Estimates, from a fitted model

For each compound: ML-estimated bulk modulus [GPa]; ML-estimated atomic volume [Å³]
Ti0.7758Nb0.238Al0.9V0.0862 is 125, 16.39
HoCoSbP is 106, 18.81
Fe0.49Mg1.51GeO4 (Fd-3m, no. 227) is 178, 10.19
Bi1.9Pb0.1Pd (I4/mmm, no. 139) is 67, 24.6
Fe0.06Sc0.94F3 is 66, 15.79
Sm0.25Bi0.75Te is 41.2, 33.1
MoSe (Fm-3m, no. 225) is 80, 18.85
W3Sb7 is 123, 22.0
LiSc3BrCl9 is 18.7, 25.5
AgCl0.94I0.06 is 41.9, 22.0
K2SiAs2 is 21.8, 29.4
LiMgF3 is 85, 9.81
Rb3N is 10.1, 44.1
Ba3NbMo0.95W0.05O8.5 (R-3m, no. 166) is 73, 15.16
LaEu4B5S13 is 50, 20.8
Al0.92Fe0.08Sb is 56, 27.6
Cs(NiSn3)4 is 68, 22.9
Fe3W3N is 307, 12.07
CaPb(SiO3)2 is 88, 13.04
K2MgMn3O8 is 84, 13.11
Li0.85Zn0.15F is 65, 8.85
CoSiBiSe2S3 is 38.7, 22.4
SrB5H17 is 13.6, 9.99
Sb2.41Ga0.0036Al0.3564O4 is 42.9, 16.01